Estimated by a model fitted to DFT

## W(110) on C(111) (diamond structure)
ML-r2SCAN+rVV10 results
remark: this method failed its lab check
work of separation W_sep: 2.97 J m-2

## ZrIr3(100) [Pm-3m] grown on Ta2GaC(0001) [P63/mmc]
ML-r2SCAN+rVV10 results
work of separation W_sep: 6.92 J m-2

## CoSn2(100) [I4/mcm] grown on Sc3InN(111) [Pm-3m]
ML-r2SCAN+rVV10 results
work of separation W_sep: 2.2 J m-2

## Ag(110) [Fm-3m] grown on K3P(0001) [P63/mmc]
ML-r2SCAN+rVV10 results
remark: this method failed a lab check: work of separation
work of separation W_sep: 0.66 J m-2

## ScPdSb(100) [F-43m] grown on Ag2SiS3(001) [P21/c]
ML-r2SCAN+rVV10 results
work of separation W_sep: 1.45 J m-2

## Ba2ZnN2(110) [I4/mmm] grown on Ba2ZnBi2(110) [Ibam]
ML-r2SCAN+rVV10 results
work of separation W_sep: 0.58 J m-2

## YCuS2(001) [Pnma] grown on Al6Ge5(11-20) [R-3c]
ML-r2SCAN+rVV10 results
work of separation W_sep: 0.76 J m-2

## V3B2(100) [P4/mbm] grown on CaAg(111) [Cmcm]
ML-r2SCAN+rVV10 results
work of separation W_sep: 2.76 J m-2